Surrogate-model predictions for possibly hypothetical materials (not first-principles results)

crystal	symmetry	system	functional	remark	result
amorphous Hf57Al30Ti13	-	-	ML-DFT (r2SCAN)	a learned potential made the glass; the modulus is about 15% above a fully relaxed glass's	elastic modulus 112 GPa
(001) tetragonal B18Ca2Sr surface	P4/mmm	-	ML-DFT (r2SCAN)	-	surface energy per unit area 2.31 J/m2
Pb(111) coating on SiO2(0001) (quartz type)	-	-	ML-r2SCAN+rVV10 with HSE06 band edges	-	n-type SBH 1.85 eV
monoclinic GeInS3	C2/m	-	ML-r2SCAN+rVV10	-	mh 0.97 mₑ
Cs2Hf2Ti2Ge4O17	P1	-	ML-DFT (r2SCAN)	-	ε(0) 12.3
P63/mmc V2AlC(0001) on Pnma SrSnO3(010)	-	-	ML-r2SCAN+rVV10 with HSE06 band edges	this method failed a lab check	n-type SBH 0.01 eV
hexagonal Hf6NiSb2	P-62m	neutral Hf vacancy, Hf-rich	ML-DFT (r2SCAN)	-	ΔEf 2.73 eV
trigonal Bi2O6Sr	P-31m	Mn-for-Bi substitution	ML-r2SCAN with HSE06 band edges	further charges may be stable	(+1/0) CTL above the VBM 1.41 eV
glassy Ta–Sb–Te–Se (46 at.% Ta, 9 at.% Sb, 25 at.% Te and 20 at.% Se)	-	-	ML-DFT (r2SCAN)	a learned potential made the glass	static dielectric constant 20.0
Fe5O2(PO4)2	P-1	(110) surface, from the bulk band edges	ML-hybrid DFT (HSE06)	-	ionization potential (IP) 5.68 eV
CaHfS3	Pnma	-	ML-DFT (r2SCAN)	without LO-TO splitting	maximum zone-center phonon frequency (no LO-TO splitting) 399 1/cm
orthorhombic BCoSi2TaZr	Pmn21	-	ML-r2SCAN+rVV10	-	bulk modulus 216 GPa